{"formula": "Ra2SrMgSi2O8", "sg": "P-3m1", "case": "(11-20) surface", "xc": "ML-DFT (r2SCAN)", "IP [eV]": 5.68}
{"formula": "amorphous Al2O3/InTi interface", "xc": "ML-DFT (r2SCAN)", "remark": "a learned potential made the glass", "unrelaxed work of separation [J m-2]": 0.99}
{"formula": "Cu(001) on LiTaO3(11−20) (lithium niobate structure)", "xc": "ML-r2SCAN+rVV10 with HSE06 band edges", "n-type Schottky barrier [eV]": 1.25}
{"formula": "monoclinic K2RbTlBr6", "sg": "No. 12", "xc": "ML-r2SCAN+rVV10", "CBM effective mass [m₀]": 1.00}
{"formula": "1L-GeS/Rh(111)", "xc": "ML-r2SCAN+rVV10 with HSE06 band edges", "remark": "this method failed a lab check", "n-type Schottky barrier [eV]": 0.89}
{"formula": "BaGeS3", "sg": "P-31m", "case": "(10-11) surface, from the bulk band edges", "xc": "ML-hybrid DFT (HSE06)", "IP [eV]": 6.07}
{"formula": "AlP0.0625Sb0.9375/InAs0.9375Sb0.0625 on InAs(001)", "xc": "ML-HSE06 with spin–orbit coupling", "remark": "this method failed a lab check", "barrier height for electrons going from AlP0.0625Sb0.9375 to InAs0.9375Sb0.0625 [eV]": -1.35}
{"formula": "a-SiAsSeS (atomic ratio Si:As:Se:S = 7:55:13:25)", "xc": "ML-r2SCAN+D3", "remark": "a learned potential made the glass", "per-atom formation energy [eV per atom]": -0.07}
{"formula": "orthorhombic ZrCu6Zn6", "sg": "No. 71", "xc": "ML-DFT (r2SCAN)", "estimated bandgap energy [eV]": 0.00}
{"formula": "Ge26H24CoN2O12", "sg": "P-1", "xc": "ML-r2SCAN+rVV10", "enthalpy of formation [eV per atom]": -0.46}
{"formula": "monoclinic Ag2PdSi", "sg": "No. 11", "xc": "ML-r2SCAN, quasi-harmonic to first order", "direction-averaged linear expansion coefficient α_L(300 K) computed with the r2SCAN functional [10⁻⁶/K]": 18.0}
{"formula": "cubic Nb2TcPt", "sg": "No. 225", "xc": "ML-DFT (r2SCAN)", "estimated bandgap energy [eV]": 0.00}